ML-hybrid DFT (HSE06) predicts that Ta$_{2}$YBa$_{4}$TlO$_{12}$ in R-3 has a predicted energy band gap of 4.56 eV.
ML-r²SCAN+rVV10 gives amorphous Lu65Sn22P9Hf4 oxide (remark: a learned potential made the glass) a formation energy per atom of -3.15 eV per atom.
ML-HSE06 + spin-orbit coupling gives a GaAs$_{0.125}$Sb$_{0.875}$/In$_{0.875}$Ga$_{0.125}$As$_{0.6875}$P$_{0.3125}$ heterostructure, coherently strained to (001)-oriented GaAs (remark: this method failed a lab check) a band offset CBM(second layer) − CBM(first layer) of -0.58 eV.
ML-r²SCAN+rVV10 predicts that monolayer BiOBr in contact with Pd(110) has an energy per unit area to separate the interface into unrelaxed slabs of 0.84 J m⁻².
ML-r²SCAN+rVV10 predicts that TaCsGe$_{2}$S$_{8}$ in Cc has a hole eff. mass of 4.2 m_e.
ML-DFT (r2SCAN) gives Ga$_{2}$Th$_{2}$NaGe$_{2}$C$_{2}$ in P-3m1 a formation energy per atom of -0.44 eV per atom.
ML-DFT (LDA) gives the (210) surface of ZrMoGe in Pnma a WF of 4.53 eV.
ML-DFT (r2SCAN) gives amorphous SiO$_{2}$/HfO$_{2}$ with a mixed-oxide dipole layer (75% Tb, 25% Ba) (remark: a learned potential made the glass; this method failed a lab check; the HfO2 is largely crystalline) a threshold-voltage change (ΔV$_{TH}$) of -0.723 V.
ML-DFT (r2SCAN) gives La4AgZr in Pmmn a formation energy per atom of -0.03 eV per atom.
ML-r²SCAN with HSE06 band edges gives the TiPt$_{8}$/6H-SiC(000-1) metal-semiconductor junction (remark: this method failed a lab check) a barrier height Φ$_{Bn}$ of 0.82 eV.
ML-hybrid DFT (HSE06) gives C$_{10}$H$_{8}$O$_{6}$Pb in C2/c a predicted energy band gap of 4.23 eV.
ML-r²SCAN+rVV10 gives amorphous Hf-La-Ta-O (cation ratio Hf:La:Ta = 88:8:4) (remark: a learned potential made the glass) a mass per unit volume of 9.17 g/cc.
ML-r²SCAN+rVV10 gives the (10-10) surface plane of Nd$_{2}$ZrO$_{2}$ (neodymium zirconium oxide) in P-3m1 a surface energy per unit area of 1.38 J m⁻².
ML-DFT (r2SCAN) predicts that the Rh-Ru-In-Bi compound RhRu$_{2}$In$_{2}$Bi$_{2}$ in C2/m has a shear modulus of 34.0 GPa.
ML-hybrid DFT (HSE06) gives Mn$_{12}$Ge$_{11}$O$_{36}$Os in P1 a predicted energy band gap of 2.02 eV.
ML-r²SCANh predicts that Zn8Al8BiAs7S8 in R3m has a predicted energy band gap of 1.64 eV.
an ML model of a dielectric-dependent hybrid + spin-orbit coupling gives a NaSbO$_{3}$/La$_{0.5}$Y$_{0.5}$ScO$_{3}$ heterostructure, coherently strained to (001)-oriented SrTiO$_{3}$ (remark: this method failed a lab check) a band offset CBM(second layer) − CBM(first layer) of 3.81 eV.
ML-DFT (r2SCAN) gives the (2 0 1) surface plane of Mg$_{4}$MnTaN$_{6}$ (magnesium manganese tantalum nitride) in C2 a WF of 4.39 eV.
ML-DFT (r2SCAN) gives amorphous N92Si8 oxide (remark: a learned potential made the glass) a static relative permittivity of 6.86.
ML-DFT (r2SCAN) gives PdPt$_{2}$B (palladium platinum boride) in Imma a shear modulus of 45.4 GPa.
ML-DFT (r2SCAN) predicts that the La$_{4}$SiN$_{2}$ (0 0 1) surface in Cmcm has a WF of 2.53 eV.
ML-hybrid DFT (HSE06) predicts that Ga$_{4}$Tl$_{2}$Si$_{3}$O$_{15}$ in P2$_{1}$ has a high-frequency dielectric constant of 3.15.
ML-DFT (r2SCAN) gives LaYV$_{12}$S$_{16}$ (lanthanum yttrium vanadium sulfide) in P1 a shear modulus of 51 GPa.
ML-DFT (r2SCAN) gives Ta2Mn3Co in R-3m a Drude plasma frequency of 2.70 eV.
ML-DFT (r2SCAN) gives the Cr$_{2}$Ag$_{2}$GeO$_{6}$ (1 3 -1) surface in C2/m (from the bulk band edges) an IP of 5.50 eV.
ML-r²SCAN+rVV10 with HSE06 band edges gives Na$_{2}$PtO$_{2}$(001) covered by Ta(110) (remark: this method failed a lab check) a barrier height Φ$_{Bn}$ of 1.73 eV.
ML-r²SCAN+rVV10 with HSE06 band edges predicts that monolayer GaTe in contact with MoSi$_{2}$(110) (remark: this method failed a lab check) has a barrier height Φ$_{Bn}$ of 0.49 eV.
ML-r²SCAN+rVV10 with HSE06 band edges predicts that Na(110) on SrF2(111) (fluorite structure) has a barrier height Φ$_{Bn}$ of 1.60 eV.
ML-r²SCAN on a learned potential's paths predicts that Al interstitial migration in vanadium aluminum carbide in P6$_{3}$/mmc (path: the easiest) has an activation barrier for hopping of 0.22 eV.
ML-DFT (r2SCAN) predicts that BaCuRhF6 in P42nm has a bulk modulus B$_{0}$ of 71 GPa.
ML-r²SCAN+rVV10 predicts that amorphous S-Zn-Te (37 at.% Zn and 16 at.% Te, balance S) (remark: a learned potential made the glass) has a mass per unit volume of 4.15 g/cc.
ML-DFT (r2SCAN) gives the Er$_{5}$Si$_{3}$/diamond(100) metal-semiconductor junction an interface energy of 3.54 J m⁻².